ML-r2SCAN+rVV10 with HSE06 band edges gives an YGe(010) [Cmcm] contact to silver thioarsenite (112̄0) [R3c] (remark: this method failed a lab check) a Schottky barrier height for electrons of 0.85 eV. ML-r2SCAN+rVV10 with HSE06 band edges gives a tantalum arsenide (103) [I4₁md] contact to Bi₂Al₄O₉(010) [Pbam] (remark: this method failed a lab check) a Schottky barrier height for electrons of 1.25 eV. ML-r2SCAN+rVV10 with HSE06 band edges gives P6/mmm VB2(10-11) on Cmc21 Si2N2O(100) (remark: this method failed a lab check) a Schottky barrier height for electrons of 3.91 eV. ML-r2SCAN+rVV10 with HSE06 band edges gives a silver(111) [Fm3̄m] contact to Ca₃BiN(100) [Pm3̄m] (remark: this method failed a lab check) a Schottky barrier height for electrons of 0.90 eV. ML-r2SCAN+rVV10 with HSE06 band edges gives a tantalum diarsenide (201̄) [C2/m] contact to chromia(101̄1) [R3̄c] (remark: this method failed a lab check) a Schottky barrier height for electrons of 1.90 eV. ML-r2SCAN+rVV10 with HSE06 band edges gives a samarium(0001) [P6₃/mmc] contact to Mg₄Nb₂O₉(0001) [P3̄c1] (remark: this method failed a lab check; 4f levels left out) a Schottky barrier height for electrons of 0.50 eV. ML-r2SCAN+rVV10 with HSE06 band edges predicts that a MgAg(111) [Pm3̄m] contact to barium hydride chloride (001) [P4/nmm] (remark: this method failed a lab check) has a Schottky barrier height for electrons of 1.29 eV. ML-r2SCAN+rVV10 with HSE06 band edges gives a palladium(100) [Fm3̄m] contact to Ca₄As₂O(001) [I4/mmm] (remark: this method failed a lab check) a Schottky barrier height for electrons of 0.60 eV. ML-r2SCAN+rVV10 with HSE06 band edges predicts that Fd-3m LaRh2(110) on I41/amd TiO2(101) (remark: this method failed a lab check) has a Schottky barrier height for electrons of 0.10 eV. ML-r2SCAN+rVV10 with HSE06 band edges gives an iron rhodium (100) [Pm3̄m] contact to cadmium sulfide (111)A [F4̄3m] (remark: this method failed a lab check) a Schottky barrier height for electrons of 0.31 eV. ML-r2SCAN+rVV10 with HSE06 band edges predicts that a HoHg(100) [Pm3̄m] contact to aluminum antimonide (111)B [F4̄3m] (remark: this method failed a lab check; 4f levels left out) has a Schottky barrier height for electrons of 0.89 eV. ML-r2SCAN+rVV10 with HSE06 band edges gives a copper(110) [Fm3̄m] contact to SrAs(101̄0) [P6̄2m] (remark: this method failed a lab check) a Schottky barrier height for electrons of -0.01 eV. ML-r2SCAN+rVV10 with HSE06 band edges gives a scandium monosulfide (100) [Fm3̄m] contact to silver metasilicate (011) [P2₁2₁2₁] (remark: this method failed a lab check) a Schottky barrier height for electrons of 0.18 eV. ML-r2SCAN+rVV10 with HSE06 band edges gives a Ti₂AlN(101̄0) [P6₃/mmc] contact to bismuth telluride (0001) [R3̄m] (remark: this method failed a lab check) a Schottky barrier height for electrons of -0.78 eV. ML-r2SCAN+rVV10 with HSE06 band edges predicts that a gold(110) [Fm3̄m] contact to Sr₃BiN(100) [Pm3̄m] (remark: this method failed a lab check) has a Schottky barrier height for electrons of 0.73 eV. ML-r2SCAN+rVV10 with HSE06 band edges gives a dihafnium sulfide (0001) [P6₃/mmc] contact to aluminum nitride (101̄0) [P6₃mc] (remark: this method failed a lab check) a Schottky barrier height for electrons of 2.29 eV. ML-r2SCAN+rVV10 with HSE06 band edges predicts that a scandium arsenide (100) [Fm3̄m] contact to potassium bromide (100) [Fm3̄m] (remark: this method failed a lab check) has a Schottky barrier height for electrons of 2.14 eV. ML-r2SCAN+rVV10 with HSE06 band edges gives a niobium phosphide (001) [I4₁md] contact to tantalum(V) nitride (001) [Cmcm] (remark: this method failed a lab check) a Schottky barrier height for electrons of 0.14 eV. ML-r2SCAN+rVV10 with HSE06 band edges predicts that a zirconium monogermanide (110) [Pnma] contact to LaSb₅O₁₂(101̄4) [R3̄m] (remark: this method failed a lab check) has a Schottky barrier height for electrons of 1.18 eV. ML-r2SCAN+rVV10 with HSE06 band edges predicts that an antimony(0001) [R3̄m] contact to aluminum tetraoxycarbide (010) [Cmc2₁] (remark: this method failed a lab check) has a Schottky barrier height for electrons of 1.64 eV. ML-r2SCAN+rVV10 with HSE06 band edges gives a PtSb(101̄0) [P6₃/mmc] contact to hafnium oxide (100) [Pca2₁] (remark: this method failed a lab check) a Schottky barrier height for electrons of 2.19 eV. ML-r2SCAN+rVV10 with HSE06 band edges predicts that an iron carbide (110) [Pnma] contact to CuPN₂(101) [I4̄2d] (remark: this method failed a lab check) has a Schottky barrier height for electrons of 2.06 eV. ML-r2SCAN+rVV10 with HSE06 band edges predicts that an aluminum(100) [Fm3̄m] contact to barium aluminate (0001) [P6₃22] (remark: this method failed a lab check) has a Schottky barrier height for electrons of 1.08 eV. ML-r2SCAN+rVV10 with HSE06 band edges predicts that Fm-3m Pt(111) on Pc Ag2ZnSiS4(010) (remark: this method failed a lab check) has a Schottky barrier height for electrons of 1.58 eV. ML-r2SCAN+rVV10 with HSE06 band edges gives a platinum manganese (110) [P4/mmm] contact to cadmium germanium arsenide (110) [I4̄2d] (remark: this method failed a lab check) a Schottky barrier height for electrons of -0.12 eV. ML-r2SCAN+rVV10 with HSE06 band edges predicts that an iridium(111) [Fm3̄m] contact to magnesium cyanamide (011̄2) [R3̄m], lattice match 2 (remark: this method failed a lab check) has a Schottky barrier height for electrons of 2.92 eV. ML-r2SCAN+rVV10 with HSE06 band edges gives a trititanium aluminide (202̄1) [P6₃/mmc] contact to sodium bromide (110) [Fm3̄m], lattice match 3 (remark: this method failed a lab check) a Schottky barrier height for electrons of 0.70 eV. ML-r2SCAN+rVV10 with HSE06 band edges predicts that P41212 Ti5Si4(100) on Pnma NdRhO3(100) (remark: this method failed a lab check; 4f levels left out) has a Schottky barrier height for electrons of 0.79 eV. ML-r2SCAN+rVV10 with HSE06 band edges predicts that a rhenium(0001) [P6₃/mmc] contact to silicon carbide (110) [F4̄3m] (remark: this method failed a lab check) has a Schottky barrier height for electrons of 0.52 eV. ML-r2SCAN+rVV10 with HSE06 band edges gives an IrGe(001) [Pnma] contact to indium fluoride (0001) [R3̄c] (remark: this method failed a lab check) a Schottky barrier height for electrons of 1.15 eV. ML-r2SCAN+rVV10 with HSE06 band edges predicts that an iridium oxide (110) [P4₂/mnm] contact to BaCu₂O₂(100) [I4₁/amd] (remark: this method failed a lab check) has a Schottky barrier height for electrons of 1.69 eV. ML-r2SCAN+rVV10 with HSE06 band edges gives a Zr₃Al₃C₅(0001) [P6₃/mmc] contact to neodymium(III) sulfide (101) [Pnma] (remark: this method failed a lab check; 4f levels left out) a Schottky barrier height for electrons of -0.20 eV.